In place of calculations or measurements, all entries below give a machine-learned model's estimate of what the named method would yield. Some random noise has been added.

The relaxed film-substrate work of separation that surrogate r2SCAN+rVV10 assigns to Fe(110) deposited over O at a dose of 4.6e14 cm^-2 on fluorite-type SrF2(111) (remark: this method failed a lab check: a work of adhesion's change between two substrates) is 0.63 J/m2.
Entry for Sn(100) on TiSi2(001) (C49 structure) with 13.7 Cl atoms per square nanometre trapped beneath the film (remark: not checked against measurements): surrogate r2SCAN work of adhesion (energy per area to part the interface into relaxed surfaces, leaving the impurity where the energy is lower) = 0.93 J/m².
The surrogate r2SCAN prediction for the relaxed work of separation (impurity left on the energetically preferred surface) of Cu(111) on Ga2O3(010) (β-gallia structure) with 6.5e14 atoms/cm² of Ti trapped beneath the film (remark: not checked against measurements) is about 2.36 J/m2.
The table lists the surrogate r2SCAN relaxed separation work for TiN(001) bonded to CuAl2-type Ni2B(101) with N at a dose of 5.0e14 cm^-2 in between (remark: not checked against measurements) as about 0.7 J/m².
Note on Cd(0001)/TiO2-ended BaTiO3(001) (cubic perovskite structure) with 13.7 atoms/nm² of O between film and substrate (remark: this method failed a lab check: a work of adhesion's change between two substrates): relaxed separation work (lower of the values for leaving the impurity on the film or on the substrate) with surrogate r2SCAN+rVV10 is 0.7 J/m².
Modelling the Mg(0001)/rock salt-type TiC(001) junction incorporating 3.9 atoms/nm² of Ti (remark: not checked against measurements) with surrogate r2SCAN, one finds that the separation energy per unit area (after relaxation, impurity kept on the side that minimizes the energy) is 2.1 J/m2.
In the case of the Cu(111)/TaN-ended TaN(11-21) (ε-TaN structure) interface after the addition of a sheet density of 2.9e14 F atoms per cm² (remark: this method has passed no lab check, and failed one on pairs that react), the work of separation (relaxed, with the impurity staying on whichever surface gives the lower energy) from surrogate r2SCAN+rVV10 is about 1.73 J/m2.
